Estimates, from a fitted model

This thesis concerns K0.0244Cu0.5856Al2.26O4, which has an ML-estimated maximum zone-centre phonon frequency of 880 cm-1.
One useful number: KGeCl3 has an ML-estimated highest Raman-active frequency of 330 wavenumbers.
Figure 3. Structure of AuAgC2N2, whose ML-estimated highest optical phonon frequency is 268 meV.
fwiw the ML-estimated highest optical mode frequency of CsPO5H4 is 332 meV
Parameter used for NbVP — ML-estimated highest phonon frequency: 52.4 meV
The ML-estimated highest phonon frequency of Cu2V2SrO8 is generally given as 920 cm⁻¹.